Surrogate-model predictions for materials that may not exist (not first-principles results)

Formula & Symmetry & System & Theory & Surface formation energy [J/m2] \\
\hline
Bi2ZnS4 & Pnma & (121) surface & ML-r²SCAN & 0.35 \\
Co₅FeRu₂ & I4/mcm & (1 0 1) slab & ML-r²SCAN & 2.50 \\
CaAuZn & Imm2 & (0 1 0) slab & ML-r²SCAN & 0.90 \\
KSr₂BiTi₄O₁₂ & Pmm2 & (0 1 0) slab & ML-r²SCAN+U & 1.10 \\
Zr₂GeSb & P6₃/mmc & (101̄0) slab & ML-GGA-PBEsol & 1.23 \\
BaSr3Ag4Ti4 & C2/m & (131) surface & ML-r²SCAN+rVV10 & 0.80 \\
Ni₂Au & Immm & (0 1 1) slab & ML-r²SCAN & 1.47 \\
BaY₂CrN₄ & P4̄m2 & (1 1 2) slab & ML-r²SCAN & 1.06 \\
LiRhGe₄ & P3m1 & (101̄3) slab & ML-r²SCAN & 0.76 \\
MgRh₂ & I4̄ & (1 0 3) slab & ML-GGA-PBEsol & 1.97 \\
FrCuVTe₄ & I4̄ & (1 1 0) slab & ML-r²SCAN & 0.13 \\
Fe₃AsN & Pm3̄m & (1 1 1) slab & ML-r²SCAN & 1.10 \\
W₂N₃ & Cm & (1 1 1̄) slab & ML-r²SCAN & 2.52 \\
Hf₃Mg₄Cd₆Sb₂O₂₁ & P2₁ & (0 0 1) slab & ML-r²SCAN+rVV10 & 1.48 \\
La₆Pd₂N & F222 & (1 1 0) slab & ML-r²SCAN & 0.82 \\
Ba₂Cu₅Al₅ & Amm2 & (0 3 1) slab & ML-r²SCAN & 1.02 \\
BiGa₃S₆ & P2₁/m & (2 0 1̄) slab & ML-r²SCAN+rVV10 & 0.35 \\
RuGaIn₂ & P4/mmm & (2 0 1) slab & ML-r²SCAN & 0.84 \\
Cd₂Sn₂Sb₃P & C2 & (3 1 1̄) slab & ML-r²SCAN & 0.47 \\
Tl₁₅Au₁₆ & Pmm2 & (0 0 1) slab & ML-r²SCAN & 0.36 \\
NbTcAl & I4mm & (2 1 1) slab & ML-r²SCAN & 2.49 \\
Co₉Sn₄Ru₃C₄ & Pm3̄m & (2 2 1) slab & ML-r²SCAN+rVV10 & 1.99 \\
LaNi9Zn2 & P4/mbm & (211) surface & ML-r²SCAN & 1.88 \\
Zr₅Sn₃S & P6₃/mcm & (0001) slab & ML-r²SCAN & 1.49 \\
Na₃Mg₂Cl₇ & Cmc2₁ & (0 1 0) slab & ML-r²SCAN & 0.25 \\
Nb₄CS₃ & P6₃/mmc & (202̄3) slab & ML-r²SCAN & 1.63 \\
NaSr₂BeRe₂O₉ & P4/mmm & (1 0 1) slab & ML-r²SCAN & 1.10 \\
MgZrRhTi & F4̄3m & (1 0 0) slab & ML-r²SCAN & 1.58 \\
La2TiO5 & Pnma & (216) surface & ML-r²SCAN+rVV10 & 1.01 \\
CsCu2Rh2O8 & Cmcm & (001) surface & ML-r²SCAN & 0.29 \\
Sr2Si & Pnma & (101) surface & ML-r²SCAN & 0.66 \\
MgNaF6 & P-1 & (011) surface & ML-r²SCAN+U & 0.28 \\